Estimated by a model fitted to DFT

m-hafnium oxide, La replacing Hf neighboring interstitial N | ML-predicted DFT-HSE06 | complex binding energy for La_Hf (q = -1) + N_i (q = -1) → (La_Hf–N_i) (q = -2) (energy released on pairing) 0.16 eV
diamond cubic silicon, substitutional Ag atom neighboring a substitutional As atom | ML-estimated DFT-HSE06 | complex binding energy for neutral defects (energy released on pairing) 1.42 eV
4H-SiC (P63mc), As on Si's site next to Zn on Si's site | ML-DFT-HSE06 | complex binding energy for Fermi level in the middle of the gap (energy released on pairing) 0.91 eV
wurtzite GaN (P63mc), interstitial C next to interstitial Li | ML-DFT-HSE06 | complex binding energy for C_i (q = -1) + Li_i (q = +1) → (C_i–Li_i) (q = 0) (energy released on pairing) 1.26 eV